At the ML-DFT-r2SCAN level, Cu₂SrO₃ (space group Cmmm) (calculated at 300 K) shows a median phonon mean free path for heat conduction of 23.1 nm.
At the ML-r²SCAN+U level, Mg2TiSbO6 (space group P1) (at 300 K) shows a median phonon mean free path for heat conduction of 58 nm.
At the ML-DFT-r2SCAN level, Rb2V4O11 (space group C2/m) (at 300 K) shows a median phonon mean free path for heat conduction of 3.43 nm.
According to ML-DFT-r2SCAN, TiPdBa₂O₆ (space group Fm3̄m) (calculated at 300 K) has a median phonon mean free path for heat conduction of 37 nm.